Estimates for ideal, clean interfaces

{"formula": "I-42d AgAlSe2(101) on Pm-3m BaSnO3(110)", "xc": "estimated r2SCAN+rVV10", "work of separation W_sep [J/m2]": 1.58}
{"formula": "I4/m Hf5Te4(110) on P63/mmc Tb(0001)", "xc": "estimated r2SCAN+rVV10", "work of separation W_sep [J/m2]": 1.87}
{"formula": "fcc Rh (111) on a cubic Co2MnSi (111) substrate", "xc": "estimated r2SCAN+rVV10", "work of separation W_sep [J/m2]": 4.76}
{"formula": "Al3Sc (111) deposited on ScPO4 (100)", "xc": "estimated r2SCAN+rVV10", "remark": "this method failed a lab check: a work of adhesion's change between two substrates", "work of separation W_sep [J/m2]": 0.67}
{"formula": "P63/mmc Os(0001) on R-3c ScBO3(10-11)", "xc": "estimated r2SCAN+rVV10", "remark": "this method failed a lab check: work of separation", "work of separation W_sep [J/m2]": 0.9}
{"formula": "fluorite-type NiSi2 (111) on a tetragonal CoSn2 (100) substrate", "xc": "estimated r2SCAN+rVV10", "work of separation W_sep [J/m2]": 1.56}
{"formula": "rock-salt GdSb (100) on a trigonal La2O2S (01-11) substrate", "xc": "estimated r2SCAN+rVV10", "remark": "this method failed a lab check: work of separation", "work of separation W_sep [J/m2]": 0.96}
{"formula": "P63/mcm Ta5N6(0001) on P63/mmc InSe(0001)", "xc": "estimated r2SCAN+rVV10", "remark": "this method failed a lab check: work of separation", "work of separation W_sep [J/m2]": 1.42}
{"formula": "cubic Mo3Si (110) on a tetragonal SnO2 (110) substrate", "xc": "estimated r2SCAN+rVV10", "remark": "this method failed a lab check: work of separation", "work of separation W_sep [J/m2]": 2.71}
{"formula": "Zn(0001) on Zr-ended SrZrO3(101) (orthorhombic perovskite structure)", "xc": "estimated r2SCAN+rVV10", "remark": "this method failed a lab check: a work of adhesion's change between two substrates", "work of separation W_sep [J/m2]": 0.8}
{"formula": "tetragonal TiAl (110) on a cubic Li2Se (110) substrate", "xc": "estimated r2SCAN+rVV10", "remark": "this method failed a lab check: work of separation", "work of separation W_sep [J/m2]": 1.07}
{"formula": "Fm-3m TaC(100) on I-43d Cu15Si4(100)", "xc": "estimated r2SCAN+rVV10", "work of separation W_sep [J/m2]": 2.36}